Neural-network predictions for possibly hypothetical materials (not first-principles results)

Q: What does ML-HSE give for the monoclinic HfMg2Se6 (001) surface (P21/c) (from the bulk band edges)?
A: The ionisation energy is 6.00 eV.

Task: estimate the ML-HSE06+SOC result for the junction between Cd0.8125Mg0.1875Se and Zn0.375Mg0.625Se, pseudomorphic on InP(001) (remark: this method failed a lab check).
Answer: barrier height for electrons going from Cd0.8125Mg0.1875Se to Zn0.375Mg0.625Se 0.85 eV

Q: What does ML-r²SCAN give for the Ta3Mo/a-HfO2 interface, with 7 interfacial O atoms per nm² (remark: a learned potential made the glass)?
A: The unrelaxed work of separation is 3.15 J m⁻².

Q: What does ML-HSE give for CsNaCr4PbO9 (C2)?
A: The estimated energy gap is 3.53 eV.

Task: estimate the ML-r²SCAN+D3 result for a-Ge–Si–Sb (60 at.% Ge, 27 at.% Si and 13 at.% Sb) (remark: a learned potential made the glass).
Answer: formation energy per atom (ΔEf) -0.16 eV atom⁻¹

Q: What does an ML model of a learned potential give for amorphous Ge94Mg6 oxide?
A: The volumetric mass density is 3.16 g cm⁻³.

Task: estimate the ML-r²SCAN result for the orthorhombic Ca6Al2GaIr2Rh4 (100) surface (Amm2).
Answer: E_vac − EF 2.86 eV

Task: estimate the ML-r²SCAN+rVV10 result for the orthorhombic Ba2Nb2O7 (110) surface (Imma).
Answer: E_surf 1.03 J m⁻²

Q: What does ML-r²SCAN give for tetragonal ZnAs2 (P43212)?
A: The rigidity modulus is 35.7 GPa.

Task: estimate the ML-r²SCAN result for monoclinic NaSn (C2/m).
Answer: bulk modulus B0 21.2 GPa

Q: What does ML-r²SCAN give for SrP2O6 (P21/c) (remark: without LO-TO splitting)?
A: The highest Γ-point phonon frequency is 1296 cm^-1.

Q: What does ML-r²SCAN give for orthorhombic Hf3RuIrGa2 (Imm2)?
A: The ΔHf is -0.75 eV atom⁻¹.

Q: What does ML-HSE give for S on the Cd site in monoclinic Cs2PbCd2Te4 (C2/m) (remark: further charges may be stable)?
A: The (0/+) thermodynamic transition level above the valence band edge is 0.28 eV.

Task: estimate the ML-r²SCAN+D3 result for a-Ge–As–Se (13 at.% Ge, 31 at.% As and 56 at.% Se) (remark: a learned potential made the glass).
Answer: estimated energy gap excluding band tails 1.71 eV

Task: estimate the ML-r²SCAN result for hexagonal Ca3NiIn3Sn2 (P-62m).
Answer: estimated energy gap 0.00 eV

Task: estimate the ML-HSE result for Ni on the Al site in tetragonal AgAl3As2Te2 (P-4m2) (remark: further charges may be stable).
Answer: acceptor ionization energy (−/0) 0.09 eV